Estimated by a model fitted to DFT

surrogate r2SCAN gives the Br interstitial with charge +1 in Y3Al5O12 (space group Ia-3d) (garnet) a hopping barrier for long-range diffusion of 1.09 eV.

ML-estimated HSE06 predicts that Ta_int, q = +2 in SiC (3C) has a diffusion barrier of 1.82 eV.

estimated HSE06 predicts that Zr_int(+4) in rhombohedral LiTaO3 has a kinetic barrier to long-range diffusion of 2.56 eV.

ML-predicted r2SCAN gives La migration by the vacancy mechanism in ZnSe (space group F-43m) (zinc-blende, on Zn's site, paired with a vacancy of Zn, charge -1) a hopping barrier for long-range diffusion of 1.79 eV.

ML-estimated r2SCAN gives Si substituting P and migrating via a P vacancy carrying total charge -2 in GaP (zinc-blende) a rate-limiting migration barrier of 2.87 eV.

estimated r2SCAN predicts that iodine migration by the interstitial mechanism in HfO2 (space group P21/c) (monoclinic, charge -1) has a migration energy of 1.75 eV.

ML-estimated r²SCAN gives interstitial vanadium diffusion in Ga<sub>2</sub>O<sub>3</sub> (space group C2/m) (β-phase, q=+2) a migration barrier of 0.88 eV.

surrogate r2SCAN predicts that S(i) in charge state -2 in InP (zinc-blende) has a kinetic barrier to long-range diffusion of 1.14 eV.